Compound  Symmetry  Functional  ħω_p [eV]
Sr<sub>4</sub>Al<sub>3</sub>Zn<sub>11</sub>In<sub>2</sub>  P3m1  ML-DFT-r2SCAN  3.7
La<sub>4</sub>AlRu<sub>3</sub>  R-3m  ML-DFT-r2SCAN  3.5
ordered Sn<sub>0.6</sub>Ge<sub>0.4</sub>  P-1  ML-DFT-r2SCAN  2.0
Ba3Ag2Sn2  C2/m  ML-DFT-r2SCAN  2.3
Ho<sub>3</sub>SnTe<sub>2</sub>  C2/m  ML-DFT-r2SCAN  3.8
Ti<sub>12</sub>Zn<sub>11</sub>CuPt<sub>9</sub>  C2  ML-DFT-r2SCAN  1.8
Ti<sub>4</sub>Fe<sub>5</sub>In  P4/mmm  ML-DFT-r2SCAN  3.2
NbPt<sub>4</sub>  Imma  ML-DFT-r2SCAN  3.2
Ba<sub>3</sub>Ta<sub>2</sub>TcC<sub>3</sub>  P-1  ML-DFT-r2SCAN  2.1
Mg<sub>9</sub>ZnCu<sub>2</sub>Ni<sub>9</sub>  C2/m  ML-DFT-r2SCAN  4.7
Ca<sub>2</sub>Ga<sub>2</sub>Si<sub>3</sub>Sb  P2/m  ML-DFT-r2SCAN  2.7
HfZrCSe  P-3m1  ML-DFT-r2SCAN  2.8